Formula & Space group & Theory & Remark & Result \\
\hline
Zn2In6Fe3 & #160 & ML-r2SCAN+rVV10 & - & magnitude of the spin polarisation of the Fermi-level density of states 1.5 % \\
V3CrFeCo & #223 & ML-r2SCAN & - & ω_max 343 cm⁻¹ \\
Mn3O2(BO3) & #10 & ML-r2SCAN+U & - & mass-specific isochoric heat capacity at 298 K 0.633 J g⁻¹ K⁻¹ \\
TaB2Pt3 & #141 & ML-r2SCAN & - & λ_dip (reflectance) 530 nm \\
HfZrNiAs4 & #186 & ML-r2SCAN & - & hyperbolic bandwidth 0.000 eV \\
PtIn2 on AlP(110) & - & ML-r2SCAN with HSE06 band edges & this method failed a lab check & p-type Schottky barrier height 1.29 eV \\
Ti2BaMgIr & #123 & ML-r2SCAN & - & largest magnetic moment from the spin density integrated over an atomic sphere 0.40 μB \\
PbAl2Ge2O8 & P-3 & ML-r2SCAN+rVV10 & - & valence-band separation Ev1 − Ev2 0.162 eV \\